Estimates, from a fitted model

# ML-estimated static dielectric constant; ML-estimated hardness [GPa]
MgMnGe2S6 [C2/c] | 9.5 2.9
Sr$_2$Mg$_2$Rh$_2$WO$_{10}$ | 14.1 10
TlBr3 | 12.1 0.39
CrCoF6 | 6.5 4.4
Nd$_3$Al$_3$Ge$_2$S$_{13}$ | 12.5 4.1
MgGeTa2O8 | 19.1 11
tetragonal BeSnAs$_2$ [I$\bar{4}$2d, #122] | 12.9 6.0
trigonal Ag$_2$HfF$_6$ [P$\bar{3}$m1, #164] | 10.5 1.6
Be$_{0.11}$Mg$_{0.89}$O | 10.2 9
K2TaCl7 | 7.5 0.9
Ba3CaO12Ti4 | 400 7.1
Ba$_{1.95}$Sr$_{0.05}$TbCe$_{0.018}$NbO$_{6.04}$ | 41.1 7.2
ZrNb2ZnO8 [P2/c] | 25.6 8
K0.2Cs0.8H4F5 | 4.69 0.58
V$_2$Ge$_2$SiO$_9$ | 10.0 11
Nd$_2$MnCuO$_6$ | 20.7 9
La$_2$MnFe$_4$CoO$_{12}$ | 23.1 8.0
SrTl$_3$B$_3$ClF$_{13}$ | 11.3 1.2
Hf3WN6 [Cmc21] | 31.1 15
Ni3NdTa3O12 | 22.6 10
SrTiGe3O9 | 12.6 7.6
LiBaVO$_4$ | 10.7 3.8
Ge$_{0.29}$Si$_{0.71}$O$_2$ | 5.0 10
Ca$_{0.85}$Sr$_{0.15}$MnO$_3$ | 37.6 10
Na$_4$CaSb$_4$P$_4$O$_{19}$ | 9.7 3.7
Ga$_2$CuBi$_2$O$_7$ | 19.1 5.8
Hf3SiS8 | 15.9 4.4
Bi2MnNiSe6 [P21/c] | 33.1 1.6
PbFe$_{0.43}$Nb$_{0.57}$O$_3$ | 109 4.9
tetragonal NaTaZnS$_4$ [P4$_3$22, #95] | 11.5 2.4
Ca$_{0.95}$Sr$_{0.05}$PdO$_3$ | 15.9 9
Mg0.81Zn0.19WO4 | 12.8 8